Machine-learning estimates, not calculations

formula & theory & remark & work of separation W_sep [J/m2] \\
\hline
P213 OsSi(100) on R-3m AgScO2(01-12) & surrogate r2SCAN+rVV10 & - & 1.99 \\
R-3m HgIn(11-20) on Fm-3m Cu(100) & surrogate r2SCAN+rVV10 & - & 2.09 \\
R-3m RbLuS2(0001) on P2/c ZnWO4(110) & surrogate r2SCAN+rVV10 & - & 0.62 \\
Fm-3m Al(111) on Cc Cu2SiS3(010) & surrogate r2SCAN+rVV10 & this method failed a lab check: work of separation & 0.92 \\
I-42d CaGeN2(110)/R-3m KYS2(0001) & surrogate r2SCAN+rVV10 & - & 0.64 \\
P6/mmm MgB2(10-11)/Pm-3m HfRu(100) & surrogate r2SCAN+rVV10 & - & 4.01 \\
Cmcm CaAg(010)/P63/mcm Zr5Si3(0001) & surrogate r2SCAN+rVV10 & - & 1.8 \\
I4/m Nb21S8(110) on I4/mcm CuAl2(101) & surrogate r2SCAN+rVV10 & - & 3.94 \\
Fddd TiSi2(010) on Fm-3m Co2MnSn(111) & surrogate r2SCAN+rVV10 & - & 4.2 \\
Be(0001)/PbWO4(101) (scheelite type) interface & surrogate r2SCAN+rVV10 & this method failed a lab check: a work of adhesion's change between two substrates & 0.62 \\
TiAl(101)/B-terminated Ta2B(001) (CuAl2 type) interface & surrogate r2SCAN+rVV10 & this method has passed no lab check, and failed one on pairs that react & 4.39 \\
I4/mcm Mo5Ge3(100) on P42/mnm MgTa2O6(101) & surrogate r2SCAN+rVV10 & this method failed a lab check: work of separation & 1.88 \\